Values estimated by a neural network for materials that may not exist

Formula, Theory, Remark, Threshold voltage shift [V]
amorphous SiO2/HfO2 with an oxide layer of 50% Ba and 50% Sn, ML-r2SCAN, a learned potential made the glass; this method failed a lab check; the HfO2 is largely crystalline, -0.80
amorphous SiO2/HfO2 with an oxide layer of 75% Tb and 25% Eu, ML-r2SCAN, a learned potential made the glass; this method failed a lab check; the HfO2 is largely crystalline, -0.42
"SiO2/HfO2 (amorphous, oxide dipole layer with Mo/Tm = 50/50)", ML-r2SCAN, a learned potential made the glass; this method failed a lab check; the HfO2 is largely crystalline, -0.13
"SiO2/HfO2 (amorphous, oxide dipole layer with Th/Ba = 75/25)", ML-r2SCAN, a learned potential made the glass; this method failed a lab check; the HfO2 is largely crystalline, -0.71